Machine-learning estimates, not calculations

Compound, Method, Remark, Work of separation [J/m²]
Pb(100) [Fm-3m]/Ni3Si(100) [Pm-3m], ML-predicted r2SCAN+rVV10, -, 2.98
HfSe3(001) [P2_1/m]/NaCl(100) [Fm-3m], ML-predicted r2SCAN+rVV10, -, 0.22
BaNbO3(100) [Pm-3m]/BaO(100) [Fm-3m], ML-predicted r2SCAN+rVV10, this method failed a lab check: work of separation, 2.77
Bi(0001) [R-3m]/KBiS2(10-14) [R-3m], ML-predicted r2SCAN+rVV10, this method failed a lab check: work of separation, 0.33
Cu3AsS4(110) [Pmn2_1]/SnO2(100) [P4_2/mnm], ML-predicted r2SCAN+rVV10, -, 0.39
PdAs2(100) [Pa-3]/KNdS2(10-14) [R-3m], ML-predicted r2SCAN+rVV10, this method failed a lab check: work of separation, 0.63
YGe(111) [Cmcm]/ScAlN2(010) [Pmc2_1] [wurtzite (10-10)], ML-predicted r2SCAN+rVV10, this method failed a lab check: work of separation, 1.7
PtCoO2(0001) [R-3m]/SrNbO3(010) [Pnma], ML-predicted r2SCAN+rVV10, -, 3.93
Nb3Au(100) [Pm-3n]/VRh3(110) [Pm-3m], ML-predicted r2SCAN+rVV10, -, 5.26
TiAl3(101) [I4/mmm]/MoSi2(101) [I4/mmm], ML-predicted r2SCAN+rVV10, -, 3.28
C(110) [Fd-3m]/V2O5(001) [P2_1/m], ML-predicted r2SCAN+rVV10, -, 1.07
Sc4C3(100) [I-43d]/YAlO3(100) [Pnma], ML-predicted r2SCAN+rVV10, -, 1.99
I4/mcm Nb5Ge3(110) on Pm-3m RuAl(110), ML-predicted r2SCAN+rVV10, -, 4.22
Pd4S(001) [P-42_1c]/TbMg(100) [Pm-3m], ML-predicted r2SCAN+rVV10, -, 4.33
InBi(001) [P4/nmm]/TaMoN(001) [P4/nmm], ML-predicted r2SCAN+rVV10, -, 0.91
Pbcn Mo2C(010) on P4/mmm MnIr(112), ML-predicted r2SCAN+rVV10, -, 4.26
Pb(001) on Nb2C(01−11) (anti-CdI2 structure), ML-predicted r2SCAN+rVV10, "this method has passed no lab check, and failed one on pairs that react", 1.77
Ta2Se(001) [P4/nmm]/ScTaO4(110) [P2/c], ML-predicted r2SCAN+rVV10, this method failed a lab check: work of separation, 0.34
AlSb(110) [F-43m]/GaO2H(100) [Pnma], ML-predicted r2SCAN+rVV10, -, 0.83
TiN(001) on CeO2(111) (fluorite structure), ML-predicted r2SCAN+rVV10, this method failed a lab check: a work of adhesion's change between two substrates, 1.61
Cu(100) [Fm-3m]/Fe2B(101) [I4/mcm], ML-predicted r2SCAN+rVV10, -, 3.37
R-3c Ba3W2O9(01-12) on Pnma Ca2Si(011), ML-predicted r2SCAN+rVV10, -, 0.94
PbTiO3(100) [P4mm]/KI(110) [Fm-3m], ML-predicted r2SCAN+rVV10, -, 0.62
Ta3S2(010) [Aem2]/Ag2BaSnSe4(010) [I222], ML-predicted r2SCAN+rVV10, this method failed a lab check: work of separation, 0.27